Surrogate-model predictions

Task: estimate the ML-predicted r2SCAN+rVV10 result for a Rh(100) (Fm3̄m)/LaCrO₃(001) (Pnma) junction (remark: this method failed a lab check: work of separation).
Answer: separation work 2 J/m2

Task: estimate the ML-predicted r2SCAN+rVV10 result for a VTc(100) (Pm3̄m)/W₅Si₃(100) (I4/mcm) junction.
Answer: separation work 3.9 J/m2

Q: What does ML-predicted r2SCAN+rVV10 give for a La₂O₂Te(101) (I4/mmm)/Ge(111) (Fd3̄m) junction?
A: The separation work is 0.7 J/m2.

Q: What does ML-predicted r2SCAN+rVV10 give for an InGaO₃(101̄0) (P6₃/mmc)/SrZrO₃(100) (Pm3̄m) junction?
A: The separation work is 1.4 J/m2.

Q: What does ML-predicted r2SCAN+rVV10 give for Li₂O(111) covered by Be(0001) (remark: this method failed a lab check: a work of adhesion's change between two substrates)?
A: The ideal work of separation (W_sep) is 0.6 J/m2.

Task: estimate the ML-predicted r2SCAN+rVV10 result for a GaGeTe(0001) (R3̄m)/SnF₄(001) (I4/mmm) junction.
Answer: separation work 0.2 J/m2

Task: estimate the ML-predicted r2SCAN+rVV10 result for Pm-3n Cr3Si(110) on Fm-3m ZrO2(110) (remark: this method failed a lab check: work of separation).
Answer: separation work 3.1 J/m2

Q: What does ML-predicted r2SCAN+rVV10 give for a BaPdS₂(010) (Cmcm)/SrMoO₄(101) (I4₁/a) junction?
A: The separation work is 0.9 J/m2.

Task: estimate the ML-predicted r2SCAN+rVV10 result for a PdGa(100) (P2₁3)/NiSi(011) (Pnma) junction.
Answer: separation work 2.6 J/m2

Q: What does ML-predicted r2SCAN+rVV10 give for a NbC(100) (Fm3̄m)/Ti₂AlC(0001) (P6₃/mmc) junction?
A: The separation work is 4.1 J/m2.

Q: What does ML-predicted r2SCAN+rVV10 give for anatase-structured TiO₂(101) covered by CuZn(110) (remark: this method failed a lab check: a work of adhesion's change between two substrates)?
A: The ideal work of separation (W_sep) is 0.8 J/m2.

Q: What does ML-predicted r2SCAN+rVV10 give for Pa-3 PdSb2(100) on P4/mmm MnGa(001)?
A: The separation work is 2.4 J/m2.

Q: What does ML-predicted r2SCAN+rVV10 give for a CrO₂(110) (P4₂/mnm)/PdCoO₂(011̄2) (R3̄m) junction?
A: The separation work is 1.9 J/m2.

Q: What does ML-predicted r2SCAN+rVV10 give for Fm-3m LaS(100) on I4/mcm Ta2B(001)?
A: The separation work is 2.1 J/m2.

Task: estimate the ML-predicted r2SCAN+rVV10 result for a PdAs₂(110) (Pa3̄)/CuI(110) (F4̄3m) junction (remark: this method failed a lab check: work of separation).
Answer: separation work 0.9 J/m2

Q: What does ML-predicted r2SCAN+rVV10 give for a Ba₃W₂O₉(011̄2) (R3̄c)/CdSnAs₂(110) (I4̄2d) junction?
A: The separation work is 0.5 J/m2.

Q: What does ML-predicted r2SCAN+rVV10 give for an Ag₃Sn(100) (Pmmn)/ZnRh₂O₄(111) (Fd3̄m) junction (remark: this method failed a lab check: work of separation)?
A: The separation work is 1.8 J/m2.

Q: What does ML-predicted r2SCAN+rVV10 give for an Y₂Ge₂O₇(100) (P4₃2₁2)/Ge(111) (Fd3̄m) junction?
A: The separation work is 1.3 J/m2.

Q: What does ML-predicted r2SCAN+rVV10 give for an Ir(111) (Fm3̄m)/WTe₂(001) (Pmn2₁) junction?
A: The separation work is 1.5 J/m2.

Q: What does ML-predicted r2SCAN+rVV10 give for CaMoO₄(001) covered by Ta(110) (remark: this method failed a lab check: a work of adhesion's change between two substrates)?
A: The ideal work of separation (W_sep) is 2.3 J/m2.

Q: What does ML-predicted r2SCAN+rVV10 give for Im-3m Cs(100) on R-3m NaRhO2(10-14) (remark: this method failed a lab check: work of separation)?
A: The separation work is 0.6 J/m2.

Task: estimate the ML-predicted r2SCAN+rVV10 result for a Co₂AlSi₂(112̄0) (P3̄m1)/TaNi₂(001) (I4/mmm) junction.
Answer: separation work 4 J/m2

Q: What does ML-predicted r2SCAN+rVV10 give for an Y₃Ge₅(001) (Fdd2)/TbHg(100) (Pm3̄m) junction?
A: The separation work is 2.5 J/m2.

Q: What does ML-predicted r2SCAN+rVV10 give for Pna21 ZnGeN2(100) on P42/mnm TiO2(110)?
A: The separation work is 1.4 J/m2.

Q: What does ML-predicted r2SCAN+rVV10 give for a Ta₃Al₂C(110) (P4₁32)/VH₂(110) (Fm3̄m) junction?
A: The separation work is 3.1 J/m2.

Q: What does ML-predicted r2SCAN+rVV10 give for a BeS(100) (F4̄3m)/BaSnF₆(011̄2) (R3̄) junction?
A: The separation work is 1 J/m2.

Task: estimate the ML-predicted r2SCAN+rVV10 result for a MoGe₂(101) (Pnma)/HgCdTe₂(100) (P4̄m2) [zincblende (110)] junction (remark: this method failed a lab check: work of separation).
Answer: separation work 1.1 J/m2

Task: estimate the ML-predicted r2SCAN+rVV10 result for a PdTe₂(0001) (P3̄m1)/NaN₃(011̄2) (R3̄m) junction (remark: this method failed a lab check: work of separation).
Answer: separation work 0.3 J/m2

Task: estimate the ML-predicted r2SCAN+rVV10 result for a SrPd₂(111) (Fd3̄m)/RhF₃(011̄2) (R3̄c) junction (remark: this method failed a lab check: work of separation).
Answer: separation work 2.7 J/m2

Q: What does ML-predicted r2SCAN+rVV10 give for Fd-3m LaNi2(110) on R-3m B(11-20) (remark: this method failed a lab check: work of separation)?
A: The separation work is 4.2 J/m2.

Task: estimate the ML-predicted r2SCAN+rVV10 result for P4/mmm TiAlN2(001) [rock salt (100)] on P63/mmc Cd(10-11).
Answer: separation work 1.2 J/m2

Q: What does ML-predicted r2SCAN+rVV10 give for a LiCl(100) (Fm3̄m)/Ba₂ZnN₂(001) (I4/mmm) junction?
A: The separation work is 0.4 J/m2.